Approximate values from a learned model for real and hypothetical materials (not first-principles results):

When the (130) face of LaN6Nb4 (space group Cmcm) is calculated with ML-BEEF-vdW, on RPBE's structures, the H adsorption energy (BEEF-vdW) is -0.2 eV.

We ran an ML model of the study of adsorption in HSE06 (starting from r2SCAN's structures) on the (010) face of Ir3WY2 (space group Cmmm) and found that its E_ads of OH (HSE06) is -1.5 eV.

We ran ML-RPBE on the (111) face of LaO4W2 (space group C2/c) and found that its OH adsorption energy (RPBE) is -1.3 eV.

We ran ML-RPBE on the (100) surface of Cr3Ni9SbTe11 (space group I4mm) and found that its H adsorption energy (RPBE) is 0.0 eV.

We ran ML-RPBE on the (11-2) face of C21H18Si (space group P-1) and found that its OH adsorption energy (RPBE) is 0.9 eV.

We ran ML-DFT (r2SCAN) on the (011) surface of TaS3 (space group P-1) and found that its DFT-r2SCAN adsorption energy of atomic hydrogen is 0.5 eV.

We ran ML-DFT (r2SCAN) on the (110) face of CdSn2Th (space group Fm-3m) and found that its DFT-r2SCAN adsorption energy of atomic sulfur is -2.1 eV.

We ran ML-DFT (r2SCAN) on the (110) face of Ge2Ni6Np3 (space group Im-3m) and found that its r²SCAN adsorption energy of OH is -2.0 eV.